Output of a DFT surrogate for known or invented materials (not first-principles results).

When a Bi substitutional on Se (Bi_{Se}) in Nb2Pd3Se8 (space group Pbam, orthorhombic) is calculated with ML-HSE06 (remark: further charges may be stable), the (+/0) charge transition level above the VBM is 0.27 eV.
We ran ML-HSE06 on a F substitutional on O (F_{O}) in HgCdO2 (space group R-3m, rhombohedral) (remark: further charges may be stable) and found that its (+/0) charge transition level above the VBM is 1.76 eV.